Task: estimate the ML-r²SCAN + spin-orbit coupling result for Ba4LaTa3O13 in R3m.
Answer: valence spin splitting 0.09 meV

Q: What does ML-r²SCAN + spin-orbit coupling give for C12H9BrSi4Se in P-1?
A: The valence spin splitting is 0.00 meV.

Task: estimate the ML-r²SCAN + spin-orbit coupling result for nitryl hexafluoroantimonate ((NO2)SbF6) in C2/m.
Answer: valence spin splitting 0.00 meV

Q: What does ML-r²SCAN + spin-orbit coupling give for Al5Ag3As3P4S21 in C2/c?
A: The valence spin splitting is 0.00 meV.

Q: What does ML-r²SCAN + spin-orbit coupling give for Li4Al3Pt3O12Br in P-43n?
A: The valence spin splitting is 0.06 meV.

Task: estimate the ML-r²SCAN + spin-orbit coupling result for NaTl3S2 in P43212.
Answer: valence spin splitting 3.30 meV

Task: estimate the ML-r²SCAN + spin-orbit coupling result for NGa(SeO3)2 in Pnma.
Answer: valence spin splitting 0.00 meV

Task: estimate the ML-r²SCAN + spin-orbit coupling result for CsRb2LaBr6 in R3.
Answer: valence spin splitting 11.00 meV

Task: estimate the ML-r²SCAN + spin-orbit coupling result for MgBiO2F in P21/m.
Answer: valence spin splitting 0.00 meV

Q: What does ML-r²SCAN + spin-orbit coupling give for C12H8CoN4O2 in P-1?
A: The valence spin splitting is 0.00 meV.

Task: estimate the ML-r²SCAN + spin-orbit coupling result for Sc2SnO4 in Immm.
Answer: valence spin splitting 0.00 meV

Q: What does ML-r²SCAN + spin-orbit coupling give for P2H10AlN in P21/c?
A: The valence spin splitting is 0.00 meV.

Task: estimate the ML-r²SCAN + spin-orbit coupling result for LiAgPb2I3Br3 in P-1.
Answer: valence spin splitting 0.00 meV

Q: What does ML-r²SCAN + spin-orbit coupling give for LiBaAuF6 in P-6?
A: The valence spin splitting is 7.91 meV.

Task: estimate the ML-r²SCAN + spin-orbit coupling result for Te8H5AtO3 in P21/c.
Answer: valence spin splitting 0.00 meV

Task: estimate the ML-r²SCAN + spin-orbit coupling result for RhTe6F3 in R-3c.
Answer: valence spin splitting 0.00 meV

Q: What does ML-r²SCAN + spin-orbit coupling give for RbK4I4Br in I4/m?
A: The valence spin splitting is 0.00 meV.

Task: estimate the ML-r²SCAN + spin-orbit coupling result for C12H32N2O9 in C2.
Answer: valence spin splitting 0.01 meV

Task: estimate the ML-r²SCAN + spin-orbit coupling result for K6AlGaH12 in P-3.
Answer: valence spin splitting 0.00 meV

Task: estimate the ML-r²SCAN + spin-orbit coupling result for Ba2As2S6 in P21/c.
Answer: valence spin splitting 0.00 meV

Task: estimate the ML-r²SCAN + spin-orbit coupling result for YbRhF6 in Fm-3m.
Answer: valence spin splitting 0.00 meV

Task: estimate the ML-r²SCAN + spin-orbit coupling result for C10H7N3O5Zn in Cc.
Answer: valence spin splitting 0.04 meV

Task: estimate the ML-r²SCAN + spin-orbit coupling result for Ra2Zn3(PO4)2(TeO3)2 in P4bm.
Answer: valence spin splitting 0.40 meV

Q: What does ML-r²SCAN + spin-orbit coupling give for CsFrBeH4 in P21/m?
A: The valence spin splitting is 0.00 meV.

Task: estimate the ML-r²SCAN + spin-orbit coupling result for Mg2GeS4 in I-42m.
Answer: valence spin splitting 4.77 meV

Task: estimate the ML-r²SCAN + spin-orbit coupling result for CaAgP in I41md.
Answer: valence spin splitting 3.75 meV

Q: What does ML-r²SCAN + spin-orbit coupling give for CsTlMnCl6 in P312?
A: The valence spin splitting is 9.04 meV.

Task: estimate the ML-r²SCAN + spin-orbit coupling result for BaZrTiHgSe6 in P42/m.
Answer: valence spin splitting 0.00 meV

Task: estimate the ML-r²SCAN + spin-orbit coupling result for Ge16H10HgN4O2 in P-1.
Answer: valence spin splitting 0.00 meV

Task: estimate the ML-r²SCAN + spin-orbit coupling result for C21H14ClNO in P-1.
Answer: valence spin splitting 0.00 meV

Task: estimate the ML-r²SCAN + spin-orbit coupling result for Cs2KInAs2 in Ibam.
Answer: valence spin splitting 0.00 meV

Task: estimate the ML-r²SCAN + spin-orbit coupling result for C9H16B9NO in P-1.
Answer: valence spin splitting 0.00 meV